Ba2 Mo1 O5 in I4mm; ML-r2SCAN; optical dielectric constant: 3.44
AlVO4 in P21/c; ML-HSE06; optical dielectric constant: 3.39
ordered TlCd$_{0.5}$Hg$_{0.5}$F$_3$ in Pm-3m; ML-r2SCAN; optical dielectric constant calculated with r2SCAN: 3.27
C$_2$H$_4$N$_8$O$_2$Rb$_2$ in P2$_1$/c; ML-r2SCAN; optical dielectric constant calculated with r2SCAN: 2.56